Machine-learning estimates, not calculations

ML-hybrid DFT (HSE06) gives the Ti$_\text{Hf}$–Na$_\text{i}$ center in monoclinic HfO$_{2}$ a binding energy (positive if they attract) (Fermi level at mid-gap) of 0.38 eV.

ML-estimated hybrid DFT (HSE06) predicts that Ge on Zr's site next to P on Zr's site in monoclinic ZrO2 [P21/c] has a binding energy (positive if they attract) (between neutral defects) of 1.04 eV.

ML-estimated hybrid DFT (HSE06) predicts that Br on As's site next to Mo on Ga's site in zinc-blende GaAs [F-43m] has a binding energy (positive if they attract) (between neutral defects) of 0.96 eV.

ML-hybrid DFT (HSE06) gives the Re$_\text{B}$–F$_\text{i}$ center in cubic BN (remark: shallow levels aren't counted) a transition level above valence band (0/-1) of 4.54 eV.

estimated hybrid DFT (HSE06) gives the Hf$_\text{O}$–In$_\text{Zr}$ center in ordered Hf$_{0.5}$Zr$_{0.5}$O$_{2}$ [Pc] (ordered alloy structure) a binding energy (positive if they attract) (Hf_O(+4) + In_Zr(-1) → Hf_O–In_Zr(+3)) of 1.55 eV.

ML-predicted hybrid DFT (HSE06) gives the W$_\text{Cu}$–Cl$_\text{i}$ center in cuprite (Cu$_{2}$O) (remark: shallow levels aren't counted) a transition level above valence band (0/-1) of 1.93 eV.

ML-hybrid DFT (HSE06) predicts that the As$_\text{Ga}$–H$_\text{i}$ center in monoclinic Ga$_{2}$O$_{3}$ (remark: shallow levels aren't counted) has a transition level above valence band (+3/+1) of 2.36 eV.

surrogate hybrid DFT (HSE06) gives the Re$_\text{Sc}$–H$_\text{i}$ center in cubic Sc$_{2}$O$_{3}$ a binding energy (positive if they attract) (between neutral defects) of 3.05 eV.

surrogate hybrid DFT (HSE06) gives the S$_\text{Si}$–K$_\text{i}$ center in beta-SiC (remark: shallow levels aren't counted) a transition level above valence band (+3/+2) of 0.97 eV.

ML-predicted hybrid DFT (HSE06) gives the N$_\text{Ge}$–V$_\text{Si}$ center in zinc-blende Si$_{0.5}$Ge$_{0.5}$ (ordered alloy structure) (remark: shallow levels aren't counted) a transition level above valence band (0/-1) of 0.34 eV.

ML-predicted hybrid DFT (HSE06) gives the V$_\text{N}$–V$_\text{N}$ center in alpha-GaN a binding energy (positive if they attract) (v_N(+1) + v_N(+1) → v_N–v_N(+2)) of -0.23 eV.

ML-hybrid DFT (HSE06) gives the Cu$_\text{Mo}$–Y$_\text{Mo}$ center in molybdenite (MoS$_{2}$) [P6$_{3}$/mmc] (remark: shallow levels aren't counted) a transition level above valence band (-1/-2) of 0.56 eV.

surrogate hybrid DFT (HSE06) predicts that Be on Al's site next to Re on Al's site in wurtzite AlN [P63mc] has a binding energy (positive if they attract) (Fermi level at the conduction band's bottom) of -0.35 eV.

ML-estimated hybrid DFT (HSE06) predicts that the Al$_\text{Si}$–As$_\text{O}$ center in low quartz (SiO$_{2}$) has a binding energy (positive if they attract) (Al_Si(0) + As_O(+1) → Al_Si–As_O(+1)) of 3.07 eV.

ML-estimated hybrid DFT (HSE06) gives Na on Y's site next to Sn on Y's site in cubic Y2O3 [Ia-3] a binding energy (positive if they attract) (Na_Y(0) + Sn_Y(+1) → Na_Y–Sn_Y(+1)) of 0.54 eV.

ML-hybrid DFT (HSE06) predicts that the Pd$_\text{Ge}$–Na$_\text{i}$ center in diamond-cubic Ge has a binding energy (positive if they attract) (between neutral defects) of 0.82 eV.